Rough figures, taken from calculations and perturbed at random.

The short answer is that the approximate HSE06 ΔE (substituting for Si in Si atomic layer 3, relative to the main interface site) for Se in place of Ge or Si at the interface of Si0.75Ge0.25 on Si(001) (1.69×10¹⁴ per cm²) (remark: the alloy is an ordered stand-in) is 0.1 eV.
The ΔE (substituting for Si in Si atomic layer 3, relative to the main interface site) for Te_Ge or Te_Si at the Si0.75Ge0.25/Si(110) interface (2D concentration of 1.19×10¹⁴ atoms per cm²) (remark: the alloy is an ordered stand-in), according to approximate r2SCAN, is 0.0 eV.
With the approximate HSE06 functional, the ΔE (substituting for P in bulk In0.5Al0.5P, relative to the main interface site) for substitutional O on the P site at the In0.5Al0.5P/In0.5Ga0.5P(001) interface (2D concentration of 1.55×10¹⁴ atoms per cm²) works out to about 0.08 eV.
Going by approximate HSE06, the energy with respect to the main interfacial site when replacing phosphorus in the first atomic layer of In0.5Ga0.5P for substitutional Te on the P site at the In0.5Al0.5P/In0.5Ga0.5P(001) interface (2D concentration of 1.55×10¹⁴ atoms per cm²) should be 0.04 eV.
For reference, the approximate r2SCAN ΔE (substituting for Ge in bulk Si0.25Ge0.75, relative to the main interface site) for the Ge/Si0.25Ge0.75(001) heterojunction with an interfacial Ge or Si atom replaced by Te (2D concentration of 1.59×10¹⁴ atoms per cm²) (remark: the alloy is an ordered stand-in) is about 0.02 eV.
Approximate r2SCAN predicts the energy with respect to the main interfacial site when replacing aluminum in the first atomic layer of Al0.5Ga0.5As for the Mg-on-Al or Mg-on-Ga substitutional defect at the interface of Al0.5Ga0.5As on (001) GaAs (2D concentration of 1.56×10¹⁴ atoms per cm²) to be 0.01 eV.
We consider Sb_Ge or Sb_Si at the Si0.75Ge0.25/Si(001) interface (2D concentration of 1.69×10¹⁴ atoms per cm²) (remark: the alloy is an ordered stand-in), for which the approximate r2SCAN relative energy (Ge site in the 2nd atomic layer of Si0.75Ge0.25 vs. main interface site) is -0.04 eV.
Approximate r2SCAN puts the E(Ga site, 8th atomic layer of GaAs) − E(main interface site) for the Mg-on-Ga or Mg-on-In substitutional defect at the interface of In0.5Ga0.5P on (001) GaAs (2D concentration of 1.56×10¹⁴ atoms per cm²) at about 0.2 eV.
Based on approximate r2SCAN, the relative energy ΔE at the substitutional Ge site in the third atomic layer of Si0.75Ge0.25 (main interface site taken as zero) for substitutional N on Ge or Si sites at the Si/Si0.75Ge0.25(001) heterointerface (2D concentration of 1.66×10¹⁴ atoms per cm²) (remark: another sort of site lies lower; the alloy is an ordered stand-in; a nearly equal site gives another shift) is estimated at about 0.04 eV.
Modelling substitutional Se on Ge or Si sites at the Si/Si0.75Ge0.25(001) heterointerface (2D concentration of 1.66×10¹⁴ atoms per cm²) (remark: the alloy is an ordered stand-in) with approximate HSE06, one finds that the ΔE (substituting for Ge in bulk Si0.75Ge0.25, relative to the main interface site) is about 0.0 eV.
The short answer is that the approximate r2SCAN ΔE (substituting for Si in Si atomic layer 7, with respect to the main interfacial site) for substitutional Te on the Si site at the GaP/Si(001) interface (2D concentration of 1.69×10¹⁴ atoms per cm²) is about 0.18 eV.
Applied to the Si-on-Ga or Si-on-In substitutional defect at the interface of In0.5Ga0.5As on (001) InP (2D concentration of 1.43×10¹⁴ atoms per cm²) (remark: another sort of site lies lower), approximate HSE06 gives the energy with respect to the main interfacial site when replacing indium in the first atomic layer of InP as 0.0 eV.
Entry for substitutional As on the P site at the In0.5Al0.5P/In0.5Ga0.5P(001) interface (2D concentration of 1.55×10¹⁴ atoms per cm²): approximate r2SCAN relative energy ΔE at the substitutional P site in the third atomic layer of In0.5Ga0.5P (main interface site taken as zero) = -0.03 eV.
Question: For substitutional S on the N site at the In0.25Ga0.75N/GaN(0001) interface (2D concentration of 2.85×10¹⁴ atoms per cm²), what is the ΔE vs. main interface site (N site, GaN atomic layer 4) in approximate r2SCAN? Answer: 0.44 eV.
The approximate HSE06 functional places the ΔE vs. main interface site (P site, InP atomic layer 4) for Se in place of As or P at the interface of In0.5Al0.5As on InP(001) (1.43×10¹⁴ per cm²) at about 0.0 eV.
Property: substitutional impurity energy in the second atomic plane of germanium, referenced to the principal interface site; system: P in place of Ge at the interface of GaAs on Ge(001) (1.55×10¹⁴ per cm²); approximate HSE06 value: -0.08 eV.
